# ML estimates for known or invented materials (not calculations)

- NbRh3 on Ga2AsP(001): ML-r²SCAN interfacial energy σ 0.42 J/m²
- VNi2Ga/Ga2AsP(001): ML-r²SCAN interfacial energy σ 0.67 J/m²
- VRh/4H-SiC(000-1): ML-r²SCAN interfacial energy σ 0.66 J/m²
- titanium monoboride/AlGaAs2(001): ML-r²SCAN interfacial energy σ 1.21 J/m²
- GdSi2 on AlGaN2(10-10): ML-r²SCAN interfacial energy σ 0.48 J/m²
- NbO on c-BN(001): ML-r²SCAN interfacial energy σ 0.21 J/m²
- ScPd2Ga/c-BN(001): ML-r²SCAN interfacial energy σ 3.44 J/m²
- PdIn/indium phosphide (110): ML-r²SCAN interfacial energy σ 0.78 J/m²